Properties predicted by machine learning for known or invented materials (not first-principles results):

Ag2TiTe3 (C2/c), at 300 K
functional: ML-r²SCAN+rVV10
isotopically pure lattice thermal conductivity: 0.73 W/(m K)

Sr3Ti6Al2CdO16 (P-1), at 300 K
functional: ML-r²SCAN+U
isotopically pure lattice thermal conductivity: 3.13 W/(m K)

Zn3Se2O (Cc), at 300 K
functional: ML-r²SCAN
isotopically pure lattice thermal conductivity: 8.5 W/(m K)

Ga3CoAg4Te6S2 (P-1), at 300 K
functional: ML-r²SCAN+rVV10
isotopically pure lattice thermal conductivity: 0.63 W/(m K)

Sc4Al2O9 (P2_1/c), at 300 K
functional: ML-r²SCAN
isotopically pure lattice thermal conductivity: 4.2 W/(m K)

Sr2YInS5 (Cmc2_1), at 300 K
functional: ML-r²SCAN
isotopically pure lattice thermal conductivity: 1.76 W/(m K)

La2MgMnO6 (Pc), at 300 K
functional: ML-r²SCAN+U
isotopically pure lattice thermal conductivity: 3.7 W/(m K)

BaErCuS3 (Cmcm), at 300 K
functional: ML-r²SCAN
isotopically pure lattice thermal conductivity: 2.73 W/(m K)

Ca4P4S9O3 (P-1), at 300 K
functional: ML-r²SCAN+rVV10
isotopically pure lattice thermal conductivity: 1.10 W/(m K)

NaCaAlF6 (P-31c), temperature: 300
functional: ML-r²SCAN
mean lattice thermal conductivity with one isotope of each element at 300 K by the Boltzmann equation in r2SCAN: 3.07 W/(m K)

BaLu2S4 (Pnma), at 300 K
functional: ML-r²SCAN
isotopically pure lattice thermal conductivity: 3.8 W/(m K)

La3YAl4O12 (P1)
functional: ML-r²SCAN
mean lattice thermal conductivity with one isotope of each element at 300 K by the Boltzmann equation in r2SCAN: 6.5 W/(m K)